Surrogate-model predictions

According to ML-estimated r2SCAN+rVV10, cubic Nb3Sn(111) on a cubic AlP(111)B substrate (remark: this method failed a lab check: work of separation) has an interfacial work of separation of 2.85 J m⁻².